Properties predicted by machine learning for real and hypothetical materials.

At the ML-DFT (r2SCAN) level, amorphous Zr0.49Al0.3Hf0.21O1.85 (remark: a learned potential made the glass) shows a dielectric constant κ (static) of 18.5.